{"compound": "Li", "space_group": "P63/mmc", "system": "dilute Mg solute", "method": "ML-r²SCAN+rVV10", "heat of solution from its element [eV]": 0.1}
{"compound": "amorphous Ta60Mg40 oxide", "method": "ML-r²SCAN+rVV10", "remark": "a learned potential made the glass", "density [g/cm³]": 6.7}
{"compound": "AuNb on amorphous HfO2", "method": "ML-r²SCAN", "remark": "a learned potential made the glass; this method failed a lab check", "effective work function [eV]": 4.2}
{"compound": "amorphous Ga37Ag18Se45", "method": "ML-r²SCAN", "remark": "a learned potential made the glass", "static dielectric constant": 16}
{"compound": "I4/mcm Mo2B(001) on I4mm BaSrTi2O6(110) [perovskite (100)]", "method": "ML-r²SCAN+rVV10 with HSE06 band edges", "remark": "this method failed a lab check", "electron barrier [eV]": 0.3}
{"compound": "CuSCN", "space_group": "P63mc, #186", "system": "substitutional arsenic on the sulfur site", "method": "ML-HSE06", "remark": "further charges may be stable", "transition level above valence band (0/-1) [eV]": 1.2}
{"compound": "AgNbO3/Ba0.5Pb0.5HfO3 interface, (001) orientation, at the in-plane lattice constant of YGaO3", "method": "an ML model of a dielectric-dependent hybrid + spin-orbit coupling", "remark": "this method failed a lab check", "hole barrier from the first layer into the second [eV]": 0.2}
{"compound": "Ba3Ta2", "space_group": "R-3", "system": "(10-11) surface", "method": "ML-r²SCAN", "work function [eV]": 2.3}
{"compound": "Ba2Hf7O16", "space_group": "R-3, #148", "system": "(11-23) surface plane", "method": "ML-r²SCAN", "ionization energy [eV]": 6.3}
{"compound": "PaMo2O6", "space_group": "P-1", "method": "ML-HSE06, on the structure from r²SCAN+U", "electronic permittivity in HSE06": 7.2}
{"compound": "PtZr/SiO2 interface", "method": "ML-r²SCAN", "remark": "a learned potential made the glass", "unrelaxed work of separation [J/m²]": 2.0}
{"compound": "amorphous As35Te43Se22", "method": "ML-r²SCAN+D3", "remark": "a learned potential made the glass", "predicted gap without tail states [eV]": 1.1}